Hf(TeO3)2 in P21/c, temperature: 300 by ML-r2SCAN+rVV10 => average lattice thermal conductivity κL at 300 K without isotope scattering (Boltzmann transport equation, r2SCAN) 1.52 W/(m·K)
K3Na2In2Bi3Te10 in C2/m, monoclinic by ML-r2SCAN+rVV10 => average lattice thermal conductivity κL at 300 K without isotope scattering (Boltzmann transport equation, r2SCAN) 0.60 W/(m·K)
ZnSiN2 in Pna21, temperature: 300 by ML-r²SCAN => average lattice thermal conductivity κL at 300 K without isotope scattering (Boltzmann transport equation, r2SCAN) 58 W/(m·K)
Li3Ca2CoNi4O12 in P-1, at 300 K by ML-r2SCAN+U => isotopically pure lattice thermal conductivity 10.5 W/(m·K)
Ba2BeCdFeCoF12 in P-1, triclinic, 300 K by ML-r2SCAN+U => isotopically pure lattice thermal conductivity 1.11 W/(m·K)
LaAlBr6 in C2/c, at 300 K by ML-r²SCAN => isotopically pure lattice thermal conductivity 0.37 W/(m·K)
Be3Pt2ZrO9 in P6_3/mmc, hexagonal, 300 K by ML-r²SCAN => isotopically pure lattice thermal conductivity 26.2 W/(m·K)
Al3GaSi3O12 in I-42d, tetragonal, temperature: 300 by ML-r²SCAN => average lattice thermal conductivity κL at 300 K without isotope scattering (Boltzmann transport equation, r2SCAN) 16.5 W/(m·K)
Rb4AgAuBi2 in C2/m, at 300 K by ML-r²SCAN => isotopically pure lattice thermal conductivity 0.49 W/(m·K)
HoCrTeO6 in P-31c, trigonal, 300 K by ML-r2SCAN+U => isotopically pure lattice thermal conductivity 12.4 W/(m·K)
BaBiS3 in P212121, temperature: 300 by ML-r2SCAN+rVV10 => average lattice thermal conductivity κL at 300 K without isotope scattering (Boltzmann transport equation, r2SCAN) 0.75 W/(m·K)
Ba2Mg4TaV3O16 in I4_1/acd, tetragonal, 300 K by ML-r²SCAN => isotopically pure lattice thermal conductivity 2.37 W/(m·K)